## melt-quenched amorphous Si0.43Y0.37Al0.13Ti0.07O1.75
an ML model of a learned potential results
mass density ρm: 3.57 g/cm³

## melt-quenched amorphous silicon yttrium oxynitride (Si0.78Y0.22O1.005N0.59)
an ML model of a learned potential results
mass density ρm: 3.26 g/cm³

## melt-quenched amorphous Te0.56Sb0.23Se0.14Ga0.07
an ML model of a learned potential results
mass density ρm: 5.73 g/cm³

## amorphous Y48Al43Si9 oxide
an ML model of a learned potential results
mass density ρm: 4.07 g/cm³